Compound & Theory & Remark & Hole barrier from the first layer into the second [eV] \\
\hline
Ba$_{0.5}$Sr$_{0.5}$Hf$_{0.25}$Sn$_{0.75}$O$_{3}$/SrZrO$_{3}$ heterostructure, (001) orientation, at the in-plane lattice constant of SrTiO$_{3}$ & an ML model of a dielectric-dependent hybrid with spin–orbit coupling & this method failed a lab check & -0.19 \\
PbSnO$_{3}$/LaGa$_{0.25}$Sc$_{0.75}$O$_{3}$ heterostructure, (001) orientation, at the in-plane lattice constant of Ba$_{0.5}$Sr$_{0.5}$HfO$_{3}$ & an ML model of a dielectric-dependent hybrid with spin–orbit coupling & this method failed a lab check & 0.49 \\
KTaO$_{3}$/Ba$_{0.5}$Sr$_{0.5}$Hf$_{0.25}$Ti$_{0.75}$O$_{3}$ heterostructure, (001) orientation, at the in-plane lattice constant of KTaO$_{3}$ & an ML model of a dielectric-dependent hybrid with spin–orbit coupling & this method failed a lab check & -0.24 \\
PbSnO$_{3}$/BaZr$_{0.75}$Sn$_{0.25}$O$_{3}$ heterostructure, (001) orientation, at the in-plane lattice constant of BaSnO$_{3}$ & an ML model of a dielectric-dependent hybrid with spin–orbit coupling & this method failed a lab check & 0.82 \\
LaAl$_{0.5}$Y$_{0.5}$O$_{3}$/BaSnO$_{3}$ heterostructure, (001) orientation, at the in-plane lattice constant of Ba$_{0.5}$Sr$_{0.5}$ZrO$_{3}$ & an ML model of a dielectric-dependent hybrid with spin–orbit coupling & this method failed a lab check & 0.47 \\
K$_{0.5}$Ag$_{0.5}$NbO$_{3}$/AgNbO$_{3}$ heterostructure, (001) orientation, at the in-plane lattice constant of BaSnO$_{3}$ & an ML model of a dielectric-dependent hybrid with spin–orbit coupling & this method failed a lab check & -0.27 \\
Sr$_{0.5}$Pb$_{0.5}$ZrO$_{3}$/LaAl$_{0.25}$Sc$_{0.75}$O$_{3}$ heterostructure, (001) orientation, at the in-plane lattice constant of SrZr$_{0.5}$Ti$_{0.5}$O$_{3}$ & an ML model of a dielectric-dependent hybrid with spin–orbit coupling & this method failed a lab check & 0.88 \\
SrZr$_{0.75}$Sn$_{0.25}$O$_{3}$/Ba$_{0.5}$Ca$_{0.5}$Zr$_{0.25}$Hf$_{0.75}$O$_{3}$ heterostructure, (001) orientation, at the in-plane lattice constant of AgTaO$_{3}$ & an ML model of a dielectric-dependent hybrid with spin–orbit coupling & this method failed a lab check & -0.07 \\
β-AlIn$_{0.25}$Ga$_{0.75}$O$_{3}$/β-Al$_{0.75}$In$_{0.5}$Ga$_{0.75}$O$_{3}$ heterostructure, ($\bar{2}$01) orientation, at the in-plane lattice constant of β-Ga$_{2}$O$_{3}$ & an ML model of a dielectric-dependent hybrid with spin–orbit coupling & this method failed a lab check & -0.37 \\
LaAlO3/AgTaO3 on La0.5Bi0.5Al0.25Sc0.75O3(001) & an ML model of a dielectric-dependent hybrid with spin–orbit coupling & this method failed a lab check & -0.52 \\
Ba0.5Pb0.5TiO3/Ba0.5Pb0.5Sn0.5Ti0.5O3 on KTaO3(001) & an ML model of a dielectric-dependent hybrid with spin–orbit coupling & this method failed a lab check & 0.36 \\
BaHf$_{0.5}$Ti$_{0.5}$O$_{3}$/LaYO$_{3}$ heterostructure, (001) orientation, at the in-plane lattice constant of KNb$_{0.75}$Sb$_{0.25}$O$_{3}$ & an ML model of a dielectric-dependent hybrid with spin–orbit coupling & this method failed a lab check & -0.06 \\
β-Al1.25In0.25Ga0.5O3/β-Al0.75In0.5Ga0.75O3 on β-Al0.25In0.5Ga1.25O3(010) & an ML model of a dielectric-dependent hybrid with spin–orbit coupling & this method failed a lab check & -0.13 \\
Ba$_{0.5}$Sr$_{0.5}$TiO$_{3}$/NaNbO$_{3}$ heterostructure, (001) orientation, at the in-plane lattice constant of AgNbO$_{3}$ & an ML model of a dielectric-dependent hybrid with spin–orbit coupling & this method failed a lab check & 0.37 \\
β-(Al$_{0.75}$Ga$_{0.25}$)$_{2}$O$_{3}$/β-Al$_{0.25}$In$_{0.25}$Ga$_{1.5}$O$_{3}$ heterostructure, (010) orientation, at the in-plane lattice constant of β-Ga$_{2}$O$_{3}$ & an ML model of a dielectric-dependent hybrid with spin–orbit coupling & this method failed a lab check & -0.14 \\
β-Al1.5Ga0.5O3/β-Al0.75Ga1.25O3 on β-Ga2O3(010) & an ML model of a dielectric-dependent hybrid with spin–orbit coupling & this method failed a lab check & -0.15 \\